Estimated by a model fitted to DFT

Formula  Symmetry  Case  Functional  Result
InGaZnO4  P2/m  Mg on Zn's site next to interstitial Co, an ordered alloy  ML-HSE06 hybrid DFT  binding energy (positive if they attract) (Mg_Zn(0) + Co_i(+2) → Mg_Zn–Co_i(+2)) -0.01 eV
HfZrO4  Pc  interstitial F next to interstitial Hf, an ordered alloy  ML-estimated HSE06 hybrid DFT  binding energy (positive if they attract) (F_i(-1) + Hf_i(+2) → F_i–Hf_i(+1)) 0.7 eV
zinc-blende InP  F4̄3m  Y-on-In substitution neighboring the H interstitial  ML-HSE06 hybrid DFT  binding energy (positive if they attract) (Y_In(0) + H_i(+1) → Y_In–H_i(+1)) 0.22 eV
o-HfO₂  Pca2₁  Fe interstitial neighboring the H interstitial  ML-HSE06 hybrid DFT  binding energy (positive if they attract) (Fe_i(+3) + H_i(+1) → Fe_i–H_i(+4)) -0.44 eV